Learned estimates of DFT results for known or invented materials.

MnSb2S4 (C2/m, monoclinic) / ML-r2SCAN+rVV10 / separation between the lowest conduction band and the next one of the same spin 0.2 eV
ZnNiGeO4 (P4_122, tetragonal) / ML-r2SCAN+U / separation between the lowest conduction band and the next one of the same spin 1.5 eV
Ca2La2V2GaO12 (P21) / ML-r2SCAN meta-GGA / separation between the lowest conduction band and the next one of the same spin 0.0 eV
Ba2Cu3ScO6 (P4/mmm) / ML-r2SCAN meta-GGA / separation between the lowest conduction band and the next one of the same spin 0.0 eV
MnSb2Te4 (C2/m, monoclinic) / ML-r2SCAN+rVV10 / separation between the lowest conduction band and the next one of the same spin 0.1 eV
Mn2Bi2O7 (Fd-3m, cubic) / ML-r2SCAN+U / separation between the lowest conduction band and the next one of the same spin 0.1 eV
Na5Co4O9 (P-62m, hexagonal) / ML-r2SCAN+U / separation between the lowest conduction band and the next one of the same spin 0.0 eV
CuMoF6 (C2/m, monoclinic) / ML-r2SCAN+U+rVV10 / separation between the lowest conduction band and the next one of the same spin 1.5 eV
Ti9(VO4)8 (P-1, triclinic) / ML-r2SCAN+U / separation between the lowest conduction band and the next one of the same spin 0.0 eV
Y2MnS4 (Fd-3m, cubic) / ML-r2SCAN meta-GGA / separation between the lowest conduction band and the next one of the same spin 0.3 eV
KScVF6 (P4_2nm, tetragonal) / ML-r2SCAN+U / separation between the lowest conduction band and the next one of the same spin 0.0 eV
CeCoPa2O8 (P2/m, monoclinic) / ML-r2SCAN+U / separation between the lowest conduction band and the next one of the same spin 0.1 eV
Ra2Mg6U2In9Mo3O26 (C2/c) / ML-r2SCAN+U / separation between the lowest conduction band and the next one of the same spin 0.1 eV
SrLaFePtO6 (Pc) / ML-r2SCAN+U / separation between the lowest conduction band and the next one of the same spin 0.0 eV
TiW(VO4)3 (P2/m, monoclinic) / ML-r2SCAN+U / separation between the lowest conduction band and the next one of the same spin 0.1 eV
Cs7CoPd7F23 (Pm-3m, cubic) / ML-r2SCAN meta-GGA / separation between the lowest conduction band and the next one of the same spin 0.1 eV
AgCoGaF6 (P4_2nm, tetragonal) / ML-r2SCAN+U / separation between the lowest conduction band and the next one of the same spin 0.6 eV
SrMg30CoO32 (P4/mmm) / ML-r2SCAN+U / separation between the lowest conduction band and the next one of the same spin 0.8 eV
K2NiO2 (I4/mmm, tetragonal) / ML-r2SCAN+U / separation between the lowest conduction band and the next one of the same spin 0.0 eV
La2AgMnO6 (R-3) / ML-r2SCAN meta-GGA / separation between the lowest conduction band and the next one of the same spin 1.7 eV
KGd(SO4)2 (P321, trigonal) / ML-r2SCAN+U / separation between the lowest conduction band and the next one of the same spin 0.0 eV
NaPuVO6 (C2) / ML-r2SCAN meta-GGA / separation between the lowest conduction band and the next one of the same spin 0.1 eV
ZrNi2As2H3OF19 (P2_1, monoclinic) / ML-r2SCAN+U+rVV10 / separation between the lowest conduction band and the next one of the same spin 0.0 eV
NaTl7U2O10 (P1, triclinic) / ML-r2SCAN meta-GGA / separation between the lowest conduction band and the next one of the same spin 0.0 eV